AgPtCoO4 (space group Imma) was studied in ML-r2SCAN, where its mean electron mass equals 0.86 electron masses.
Within ML-r2SCAN+rVV10, C₁₁H₁₁Cl₅O₇ (space group P-1, no. 2) is found to have a mean electron mass of 9.6 electron masses.
Within ML-r2SCAN, the cesium rubidium ruthenium oxide Cs₃RbRu₂O₈ (space group P-3m1, no. 164) is found to have a mean electron mass of 13.1 electron masses.
Within ML-r2SCAN+rVV10, the cesium uranium silver selenide Cs₂UAg₂Se₄ (space group C2/m, no. 12) is found to have a mean electron mass of 7.1 electron masses.
the rubidium sodium aluminum arsenide Rb₂NaAlAs₂ (space group Ibam, no. 72) was studied in ML-r2SCAN+rVV10, where its mean electron mass equals 0.195 electron masses.
Within ML-r2SCAN+rVV10, Cd2AsI (space group Pmn21) is found to have a mean electron mass of 0.117 electron masses.
Within ML-r2SCAN+U+rVV10, the chromium tungsten oxide Cr₂WO₈ (space group Cm, no. 8) is found to have a mean electron mass of 4.9 electron masses.
Within ML-r2SCAN, Lu4Si9O3N14 (space group Cm) is found to have a mean electron mass of 0.86 electron masses.
Within ML-r2SCAN, without spin-orbit coupling, over all directions, SrV₂Sb₂O₉ (space group I4/mmm, no. 139) is found to have a mean electron mass of 1.88 electron masses.
Within ML-r2SCAN+rVV10, Ag2HgGeSe3O (space group Cm) is found to have a mean electron mass of 0.122 electron masses.
Within ML-r2SCAN+rVV10, C₁₅H₁₆RhN₃O (space group P-1, no. 2) is found to have a mean electron mass of 6.2 electron masses.
the lithium yttrium bismuth telluride Li₂YBiTe (space group Aea2, no. 41) was studied in ML-r2SCAN, where its mean electron mass equals 0.41 electron masses.